Surrogate-model predictions

{"formula": "C2/c SrGa4O7(100) on P63/mmc WS2(0001)", "xc": "ML-r²SCAN+rVV10", "ideal work of separation [J m⁻²]": 0.3}
{"formula": "trigonal Ta2C (10-10) deposited on orthorhombic Ta5B6 (010)", "xc": "ML-r²SCAN+rVV10", "ideal work of separation [J m⁻²]": 6.6}
{"formula": "TaN (110) (rock salt type)–Rh (001) interface", "xc": "ML-r²SCAN+rVV10", "remark": "this method has passed no lab check, and failed one on pairs that react", "ideal work of separation [J m⁻²]": 5.2}
{"formula": "orthorhombic ZnSiN2 (010) deposited on orthorhombic Y3TaO7 (010)", "xc": "ML-r²SCAN+rVV10", "ideal work of separation [J m⁻²]": 1.8}
{"formula": "Pb(001) on ZrO2(110) (polar orthorhombic hafnia structure)", "xc": "ML-r²SCAN+rVV10", "remark": "this method failed a lab check: a work of adhesion's change between two substrates", "ideal work of separation [J m⁻²]": 0.6}
{"formula": "marcasite-type NiSb2 (010) deposited on tetragonal BaWO4 (101)", "xc": "ML-r²SCAN+rVV10", "remark": "this method failed a lab check: work of separation", "ideal work of separation [J m⁻²]": 0.4}
{"formula": "L10 MnPt (110) deposited on tetragonal PdHg (101)", "xc": "ML-r²SCAN+rVV10", "ideal work of separation [J m⁻²]": 2.7}
{"formula": "bismite-type Bi2O3 (−101)–Au (001) interface", "xc": "ML-r²SCAN+rVV10", "remark": "this method failed a lab check: a work of adhesion's change between two substrates", "ideal work of separation [J m⁻²]": 0.8}
{"formula": "orthorhombic Ba3P4 (010) deposited on hexagonal MoTe2 (0001)", "xc": "ML-r²SCAN+rVV10", "ideal work of separation [J m⁻²]": 0.4}
{"formula": "Cmcm CrB(111) on Pbam Ti9Se2(010)", "xc": "ML-r²SCAN+rVV10", "ideal work of separation [J m⁻²]": 3}
{"formula": "orthorhombic AgCu2PS4 (010) deposited on hexagonal MgTe (10-10)", "xc": "ML-r²SCAN+rVV10", "ideal work of separation [J m⁻²]": 0.5}
{"formula": "orthorhombic PdGe (011) deposited on hexagonal Mg (0001)", "xc": "ML-r²SCAN+rVV10", "ideal work of separation [J m⁻²]": 1.7}